Estimates, from a fitted model

Table. ML-estimated melting point T_m [K].
NaPd₂: 1303
KCaH₃N₂: 783
tetragonal SnSe₃ [P4̄2₁m]: 802
Lu₂Pb: 1871
As₃Se₄: 612
Zn₃CO₅: 1348
Fe₄Ir: 1684
SI: 350
TlSNO: 570
La₂Zn: 968
Cs2RbNdCl6: 1115
KReS₄: 865
CsCu₂ReAs₂O₁₁: 1140
La₁₂YGaCu₃O₂₄: 2090
SbF₅: 374
Cl₀.₁K₀.₉O₂: 692
K₃LaCl₆: 939
Ag₃Si₅: 1004
TlYbP2Se6: 1017
FeTa₃Se₁₀: 1303
KTmTe₂: 1583
Co2Si2PbO7: 1467
AlAu5S3O12: 814